Estimates, from a fitted model

Columns: ML-estimated thermal conductivity [W/(cm K)]; ML-estimated melting point [kelvins]
Ni1 O4 Sc2: 0.065, 2400
As4 In2 Zn3: 0.0255, 1100
Si3N1.484Cl2.226O0.22: 0.0418, 760
Ba5Ga2Sb6: 0.0091, 1300
Na2Be2Sb2MoP2: 0.0348, 1100
Cu0.665Ga0.635Ge0.324Si0.036S2: 0.0177, 1200
K1 Li1 Na1 S3 Y1: 0.0165, 1300
Nd1 O1 Sb1 Te2: 0.0113, 1300
Bi1 Mg1 O1 S1 [P4/nmm]: 0.051, 1300
Ag11 S15 Sn1 V3: 0.0055, 1000
Bi1 Br6 Cs3: 0.00291, 870
Cs2 S6 Sn1 Te1: 0.0063, 820
Hg0.74Cd0.26Se: 0.0099, 1100
Bi1 H1 O1 Se1 [P4/nmm]: 0.0110, 830
Cu1 Si1 Ti1: 0.112, 1700
Zn0.99Hg0.01Sb: 0.0309, 820